Neural-network predictions for known or invented materials

Fe3Al2Si4(010) [Cmcm]/Si(100) [Fd-3m] interface, coincidence cell 3 by ML-r2SCAN+rVV10 => interface dipole barrier -0.78 eV
LaGaO3(100) [Pnma]/Sr2NBr(10-14) [R-3m] interface by ML-r2SCAN+rVV10 => interface dipole barrier 0.93 eV
Ti(0001) [P63/mmc]/CaMg2N2(0001) [P-3m1] interface by ML-r2SCAN+rVV10 => interface dipole barrier 2.91 eV
P-6m2 MoP(10-10) on F-43m ZnS(111)A, fit 2 by ML-r2SCAN+rVV10 => interface dipole barrier 0.41 eV